Output of a DFT surrogate for known or invented materials (not simulated directly)

Calculations on bilayer MnAsSe3 with ML-r²SCAN+rVV10 (remark: this method failed a lab check) yield a work of separation of 0.287 J/m².
Calculations on amorphous Sr44Al27Si15Hf14 oxide with ML-r²SCAN with HSE06's shift (remark: a learned potential made the glass; this method failed a lab check) yield a predicted Tauc gap of 5.53 eV.
Calculations on Al2LiAsSe2 (I-4m2, no. 119) with ML-r²SCAN+rVV10 yield a mean electron mass of 0.36 electron masses.
Calculations on Bi on the P site (Bi_P) in Ca6Sb2AsP (P21/c, no. 14) with ML-r²SCAN+rVV10 with HSE06 band edges (remark: further charges may be stable) yield a transition level above valence band (0/-1) of 1.91 eV.
With ML-HSE06+SOC, we obtain for In0.75Ga0.25As0.75Sb0.25/In0.25Al0.75Sb on In0.9375Al0.0625As(001) (remark: this method failed a lab check) a hole barrier from the first layer into the second of -0.19 eV.
Calculations on HgMgGeTe3 (Pm, no. 6) with ML-r²SCAN+rVV10 yield a mean electron mass of 0.28 electron masses.
Calculations on amorphous Al76Ge11S8B5 oxide with ML-r²SCAN+rVV10 (remark: a learned potential made the glass) yield a Young's modulus of 135 GPa.
With ML-r²SCAN, we obtain for the Au_Mg + Mg_Au antisite pair in AuMgGd (P-62m, no. 189) (charge: 0) an energy to exchange two nearby atoms of 1.22 eV.
With ML-r²SCAN, we obtain for YLuGePb (Pmma, no. 51) a mean linear thermal expansion at 300 K of 13.3 ppm/K.
With ML-r²SCANh, we obtain for GaAl6ZrMgYN10 (P-421m, no. 113) an electronic permittivity of 4.81.
With an ML model of a dielectric-dependent hybrid+SOC, we obtain for a β-(Al0.25Ga0.75)2O3/β-Al0.5In0.5GaO3 heterostructure on β-Al1.5In0.25Ga0.25O3(010) (remark: this method failed a lab check) an electron barrier from the first layer into the second of -0.67 eV.
With ML-r²SCAN with HSE06 band edges, we obtain for a missing C atom (v_C) in beta-C3N4 (remark: further charges may be stable) a transition level above valence band (0/-1) of 2.38 eV.